Learned estimates of DFT results (not first-principles results):

Crystal, Space group, Theory, Elastic constant (C12) [GPa]
CuYSeS, "P3m1, #156", ML-DFT-r2SCAN, 51
WIrNi14Fe4F4, "P-1, #2", ML-DFT-r2SCAN, 123